Estimated by a model fitted to DFT

wurtzite AlN [P63mc], first-neighbour pair formed by a single As atom replacing Al and one Zn atom in place of a host Al atom; ML-HSE06; binding energy of the complex formed via As_Al(0) + Zn_Al(-1) → As_Al–Zn_Al(-1): 0.18 eV
α-Al2O3 [R-3c], Cl_O substitution next to a Fe atom occupying an Al site; ML-estimated HSE06; association energy for Cl_O(+1) + Fe_Al(-2) → Cl_O–Fe_Al(-1): 1.75 eV